- SrScAu (#129): ML-DFT (r2SCAN) plasma frequency 2.8 eV
- Y3Sn4Rh3Au3S15 (Cmcm): ML-DFT (r2SCAN) plasma frequency 1.5 eV
- NbV2As3 (#26): ML-DFT (r2SCAN) plasma frequency 1.0 eV
- Hf3Nb2V6Bi (#160): ML-DFT (r2SCAN) plasma frequency 1.9 eV
- ScMg4Zr (#47): ML-DFT (r2SCAN) plasma frequency 3.5 eV
- Co2Be2Al (#123): ML-DFT (r2SCAN) plasma frequency 4.5 eV
- ZrTi5Ga2Pd9Ru5 (#25): ML-DFT (r2SCAN) plasma frequency 2.9 eV
- Cu2SeTe (#115): ML-DFT (r2SCAN) plasma frequency 5.4 eV
- CrPd2AgAu (#11): ML-DFT (r2SCAN) plasma frequency 3.5 eV
- AgCd2GaTe2S2 (#10): ML-r²SCAN+rVV10 plasma frequency 0.8 eV
- Hg3Tl6SeS2 (#141): ML-r²SCAN+rVV10 plasma frequency 1.6 eV
- LaAgAu (#187): ML-DFT (r2SCAN) plasma frequency 4.8 eV
- Co3Ni (#221): ML-DFT (r2SCAN) plasma frequency 7.3 eV
- Mg11Co5 (#123): ML-DFT (r2SCAN) plasma frequency 3.4 eV
- HgSn2Bi2 (#127): ML-r²SCAN+rVV10, from the Fermi surface mean plasma frequency 5.8 eV
- Ti3WSi4As4 (#99): ML-DFT (r2SCAN) plasma frequency 3.3 eV